## tetragonal La2O2Te (103)/tetragonal AgInSe2 (110) junction
ML-r2SCAN+rVV10 with HSE06 band edges results
valence offset (film less substrate): 0.24 eV

## hexagonal Al5C3N (0001)/rhombohedral GeSb2Te4 (0001) junction
ML-r2SCAN+rVV10 with HSE06 band edges results
valence offset (film less substrate): -0.31 eV

## orthorhombic BaCO3 (001)/orthorhombic CaH2 (001) junction
ML-r2SCAN+rVV10 with HSE06 band edges results
valence offset (film less substrate): -2.08 eV

## rhombohedral BaTiF6 (01-12)/orthorhombic ZrGeTe4 (010) junction
ML-r2SCAN+rVV10 with HSE06 band edges results
valence offset (film less substrate): -5.58 eV